Machine-learning estimates for known or invented materials (not calculations)

GeTaF7 in P21/m, nickel atom occupying a germanium lattice site (NiGe) by ML-r²SCAN+rVV10 with HSE06 band edges (remark: further charges may be stable) -> donor level (+1/0) above E_v 1.13 eV